MoGeSi [I4mm], (001) surface; an ML model of the study of adsorption in HSE06+D4 (starting from r²SCAN's structures); energy of adsorption of hydrogen from D4-corrected HSE06: -0.56 eV
Ta3HfB4 (tantalum hafnium boride) [Pmmm]; ML-DFT (r2SCAN); bulk elastic modulus: 271 GPa